Estimated by a model fitted to DFT

YZn(100)/ferroelectric orthorhombic HfO<sub>2</sub>(110) junction
functional: ML-r2SCAN+rVV10
remark: this method failed a lab check: work of separation
work of separation: 2.06 J/m²

Pb(100)/Bi<sub>2</sub>Se<sub>3</sub>(0001) junction
functional: ML-r2SCAN+rVV10
remark: this method failed a lab check: work of separation
work of separation: 0.45 J/m²

Ta<sub>2</sub>N(11-2-1)/cubic CdS(110) junction
functional: ML-r2SCAN+rVV10
remark: this method failed a lab check: work of separation
work of separation: 2.04 J/m²

CaAg(111)/ScAl<sub>3</sub>(110) junction
functional: ML-r2SCAN+rVV10
work of separation: 1.68 J/m²

Ti<sub>2</sub>InN(0001)/NiGe(001) junction
functional: ML-r2SCAN+rVV10
work of separation: 3.96 J/m²

Ru(0001) on NbSi2(11−21) (C40 structure)
functional: ML-r2SCAN+rVV10
remark: this method has passed no lab check, and failed one on pairs that react
work of separation: 5.11 J/m²

Ir(111) bonded to Sn-ended CaSnO<sub>3</sub>(010) (orthorhombic perovskite type)
functional: ML-r2SCAN+rVV10
remark: this method failed a lab check: a work of adhesion's change between two substrates
work of separation: 2.04 J/m²

I4/mcm CoSn2(110) on Fm-3m PrH2(111)
functional: ML-r2SCAN+rVV10
work of separation: 1.44 J/m²

Mo<sub>2</sub>C(101)/ZnCO<sub>3</sub>(10-14) junction
functional: ML-r2SCAN+rVV10
remark: this method failed a lab check: work of separation
work of separation: 1.16 J/m²

HoTl(100)/CaTiO<sub>3</sub>(001) junction
functional: ML-r2SCAN+rVV10
remark: this method failed a lab check: work of separation
work of separation: 2.19 J/m²

ErMg(110)/Be(10-10) junction
functional: ML-r2SCAN+rVV10
work of separation: 2.61 J/m²

GdSb(100)/TiSe<sub>2</sub>(0001) junction
functional: ML-r2SCAN+rVV10
work of separation: 1.22 J/m²

Fm-3m Ca(110) on C2/m NbAs2(001)
functional: ML-r2SCAN+rVV10
work of separation: 3.36 J/m²

Sc<sub>2</sub>C(01-11)/LaPd<sub>3</sub>(110) junction
functional: ML-r2SCAN+rVV10
work of separation: 2.89 J/m²

Nb(110)/Pt<sub>3</sub>Si(110) junction
functional: ML-r2SCAN+rVV10
work of separation: 4.83 J/m²

I4/mcm CuAl2(211) on Pbcm PbO(100)
functional: ML-r2SCAN+rVV10
remark: this method failed a lab check: work of separation
work of separation: 0.57 J/m²